According to ML-HSE06 + SOC, the Al0.1875Ga0.8125N/In0.25Al0.4375Ga0.3125N heterojunction on AlN(10−10) (remark: this method failed a lab check) has a conduction band step from Al0.1875Ga0.8125N to In0.25Al0.4375Ga0.3125N of -0.48 eV.
At the ML-HSE06 level, an yttrium vacancy in strontium yttrate in Fd-3m (remark: further charges may be stable) shows a donor level (+1/0) above E_v of 1.00 eV.
According to ML-r²SCAN with HSE06 band edges, chromium at the indium position in CuZn3InS5 (copper zinc indium sulfide) in P1 (remark: further charges may be stable) has an acceptor level (0/-1) above E_v of 1.56 eV.
At the ML-r2SCAN level, the (101) surface of La4SiHg2Po2S8 in C2/m shows an E_vac − E_VBM of 5.18 eV.
According to ML-r2SCAN, Mg2Ga2O5 (magnesium gallium oxide) in P-3m1 has a predicted VBM–CBM gap of 2.68 eV.
According to ML-r2SCAN, a neutral nitrogen vacancy in Mg4NbN4 (magnesium niobium nitride) in I4/m (N-rich limit) has a formation enthalpy of 2.67 eV.
According to ML-r²SCAN+U, nickelous oxide (100) in Fm-3m (from the bulk band edges) has an E_vac − E_VBM of 5.31 eV.
At the ML-r2SCAN level, the Ta-Nb-Au compound Ta6Nb2Au in C2/m shows a ħω_p of 4.19 eV.
At the ML-r²SCAN+rVV10 level, bilayer VTe2 (remark: this method failed a lab check) shows an interfacial work of separation of 0.361 J/m^2.
According to ML-r²SCAN+rVV10 with HSE06 band edges, the Ca(001)/Li3PO4(110) interface has an E_c − E_F at the interface of 2.46 eV.
At the ML-r2SCAN level, the (100) surface of FeNi2 in C2/c shows a specific surface energy of 2.38 J/m^2.
At the ML-r²SCAN with HSE06 band edges level, fluorine at the oxygen position in baghdadite (Ca3ZrSi2O9) (under the most favorable growth conditions for the defect) (remark: further charges may be stable) shows a defect formation energy at mid-gap of -0.33 eV.
According to ML-r²SCAN+rVV10 with HSE06 band edges, the tetragonal CdAs2(110)/rhombohedral Al2O3(0001) heterojunction has a valence band step from Al2O3 to CdAs2 of 3.06 eV.
According to ML-r2SCAN, glassy B0.8Ca0.2O1.4 (remark: a learned potential made the glass) has an ε(0) of 5.97.
According to ML-r²SCAN with HSE06's shift, glassy P0.82Nb0.18O2.5 (remark: a learned potential made the glass; this method failed a lab check) has a predicted band gap energy by the Tauc method of 4.38 eV.
According to ML-r2SCAN, the (01-12) surface of GaMgSe2 in P3m1 has a specific surface energy of 0.38 J/m^2.